Every entry in this file is a machine-learned estimate of what the listed functional would return, not a calculated or measured result. Some random noise has been added.

Property: interstitial trapping energy; system: the complex formed when a single Zr interstitial joins a vacant site bordered by two Sn in substitutional positions in silicon (remark: all defects neutral); ML-HSE06 value: about 2.44 eV.
ML-HSE06 | the nearest-neighbour configuration of a single Pd interstitial and Co substituting for Si in Si | pair binding energy (energy of the isolated neutral defects minus that of the neutral pair) | 1.52 eV
For the pairing energy (isolated neutral defects minus neutral pair, positive if bound) of the nearest-neighbour pair of substitutional Mo on the Si site and a single Ag interstitial in Si, ML-HSE06 yields 2.72 eV.
With exchange and correlation described by ML-HSE06, the binding energy (separated minus paired, all defects neutral) for the Bi_Ge substitutional defect directly beside an interstitial Co atom in germanium is about 0.4 eV.
The table lists the ML-HSE06 sequential binding energy (energy with which the preformed neutral cluster holds one further neutral interstitial) for the O interstitial trapped by the Mg2V complex in Ge as 3.02 eV.
For the neutral complex binding energy for SiGe (F-43m) containing a single Se atom replacing Ge and the Cr-on-Ge substitution as nearest neighbours, the ML-HSE06 value is about 1.5 eV.
With ML-HSE06, the binding energy (neutral pair relative to its separate neutral parts, positive if bound) for Zr at a site normally held by Si and the Au-on-Ge substitution on neighbouring sites in SiGe (F-43m) is 0.6 eV.
The value we adopt for the ML-HSE06 pair binding energy (energy of the isolated neutral defects minus that of the neutral pair) of N on the Ge sublattice adjacent to the N_Ge substitutional defect in SiGe, ordered as zinc blende (the real alloy is random) is 1.3 eV.
The ML-HSE06 result for the neutral-state binding energy of a pair of adjacent defects in SiGe (F-43m) comprising Pt at a site normally held by Si and W substituting for Si is 0.96 eV.
For the defect formed when an empty Ge lattice site captures the Al_i defect in SiGe, ordered as zinc blende (the real alloy is random), the ML-HSE06 neutral-pair binding energy is 4.7 eV.
If ML-HSE06 is used for a single N interstitial directly beside a single Zr atom replacing Ge in SiGe (remark: all defects neutral), the resulting binding energy is 2.83 eV.
Question: For Li at an interstitial site held at the C2V complex in Ge, what is the interstitial trapping energy (energy before capture minus energy after, neutral charge states throughout) in ML-HSE06? Answer: 2.7 eV.
For the B interstitial held at the Bi3V complex in Si (Fd-3m), ML-HSE06 gives the interstitial binding energy (relative to the existing neutral cluster and a distant neutral interstitial, positive if bound) as about 3.6 eV.
ML-HSE06 defect-pair binding energy (all species neutral, positive for attraction) for the nearest-neighbour configuration of an extra vanadium atom between lattice sites and an extra Fe atom between lattice sites in silicon: about 1.4 eV.
System: Zr on the Ge sublattice and an interstitial N atom on neighbouring sites in SiGe, ordered as zinc blende (the real alloy is random); functional: ML-HSE06; pair binding strength (energy by which the neutral pair lies below its separate neutral constituents): about 2.65 eV.
For the Cr_i defect and the Fe_i defect in adjacent positions in the SiGe, ordered as zinc blende (the real alloy is random) lattice, the ML-HSE06 binding energy (energy released when two neutral defects form a neutral pair) is about 0.9 eV.
